compound & symmetry & case & theory & remark & result \\
\hline
Y3Zr on amorphous Al2O3 & - & - & ML-r2SCAN meta-GGA & a learned potential made the glass & unrelaxed work of separation 4.00 J/m² \\
Ba4Cu3SnO9 & Pm-3n & (310) surface & ML-r2SCAN meta-GGA & - & ionization potential 3.82 eV \\
Al7 Ga1 O28 Ti8 & C2/c & - & ML-r2SCAN meta-GGA & - & electronic permittivity by r2SCAN 4.43 \\
Mo(110) on a bismite-type Bi$_{2}$O$_{3}$($\bar{1}$01) substrate & - & - & ML-r2SCAN+rVV10 with HSE06 band edges & - & electron barrier 1.19 eV \\
Pt4 Sn3 Sr3 & P6$_{3}$/mmc & - & ML-r2SCAN meta-GGA & - & formation energy -0.87 eV/atom \\
Ni33 O32 & P$\bar{4}$2m & - & ML-HSE06 hybrid DFT & - & electronic permittivity 5.63 \\
Au3 Ge2 & P$\bar{1}$ & (100) facet & ML-r2SCAN meta-GGA & - & surface energy 0.55 J/m2 \\
amorphous Ni$_{0.49}$B$_{0.41}$Mo$_{0.1}$ & - & - & ML-r2SCAN meta-GGA & a learned potential made the glass & formation energy -0.13 eV/atom \\
Ac1 Te2 Tl1 & R$\bar{3}$m & - & ML-r2SCAN+rVV10 & without LO-TO splitting & highest zone-center phonon 117 cm-1 \\
AlAsP (18.75% P)/AlAsP (6.25% P) heterojunction on GaAs(001) & - & - & ML-HSE06 + spin-orbit coupling & this method failed a lab check & hole barrier from the first layer into the second -0.05 eV \\
beta-tungsten & - & isolated In impurity & ML-r2SCAN meta-GGA & - & heat of solution from its element 1.91 eV \\
tetragonal MoSi$_{2}$(001) deposited on rhombohedral KErS$_{2}$(10$\bar{1}$4) & - & - & ML-r2SCAN+rVV10 with HSE06 band edges & this method failed a lab check; 4f levels left out & electron barrier 1.14 eV \\
amorphous Te$_{0.4}$Si$_{0.26}$Zr$_{0.25}$Ti$_{0.09}$O$_{x}$ & - & - & ML-r2SCAN+rVV10 & a learned potential made the glass & formation energy -2.40 eV/atom \\
Ca5Sn3F & I4/mcm & - & ML-r2SCAN meta-GGA & - & shear modulus 26.6 GPa \\
amorphous ZrO$_{2}$/crystalline Au$_{3}$AlC$_{4}$ interface & - & - & ML-r2SCAN meta-GGA & a learned potential made the glass & unrelaxed work of separation 1.99 J/m² \\
ordered CdTe$_{0.5}$Se$_{0.5}$ & P$\bar{4}$m2 & Te-site Br & an ML model of the study of a defect (r2SCAN+rVV10, against HSE06's band edges) & further charges may be stable & defect's formation energy in mid-gap, under the growth that favours it -0.16 eV \\